{"compound": "Bi6CaNb4O20", "space_group": "P-1, #2", "system": "missing O atom", "method": "ML-HSE06", "remark": "further charges may be stable", "ε(0/+) − E_v [eV]": 3.37}